A fitted model's guesses for materials that may not exist

formula & space group & system & theory & remark & result \\
\hline
1L-WS$_2$ supported on TiS$_2$ & - & - & ML-r²SCAN+rVV10 with HSE06 band edges & this method failed a lab check & barrier height Φ$_{Bn}$ 1.90 eV \\
Na$_2$PtSe$_2$S$_6$ & C2/m & - & ML-r²SCAN & - & electron effective mass m* 0.81 m₀ \\
Pr3DyO6 & R-3 & Dy vacancy & ML-r²SCAN with HSE06 band edges & further charges may be stable; 4f levels left out & E(+/0) - E$_{VBM}$ 1.06 eV \\
VAu$_4$S$_4$ & I$\bar{4}$2m & neutral vanadium monovacancy, V-rich chemical potentials & ML-r²SCAN & - & formation energy 3.90 eV \\
Hf$_{28}$Ti$_{21}$C$_{34}$ & R3 & - & ML-r²SCAN & - & shear modulus G 134 GPa \\
P-3m1 SrMg2Sb2(0001) on F-43m BN(100), fit 2 & - & - & ML-r²SCAN+rVV10 with HSE06 band edges & - & valence band offset ΔE$_v$ (positive if lower in BN) 1.66 eV \\
Sb (0001)/IrO$_2$ (110) (rutile type) stack & - & - & ML-r²SCAN+rVV10 & this method failed a lab check & W$_{sep}$ 1.68 J/m^2 \\
In$_{0.6875}$Al$_{0.1875}$Ga$_{0.125}$As/Zn$_{0.1875}$Cd$_{0.8125}$S$_{0.625}$Te$_{0.375}$ interface, strained to InP (001) & - & - & ML-HSE06+SOC & this method failed a lab check & valence band offset ΔE$_v$ (positive if lower in Zn$_{0.1875}$Cd$_{0.8125}$S$_{0.625}$Te$_{0.375}$) 0.34 eV \\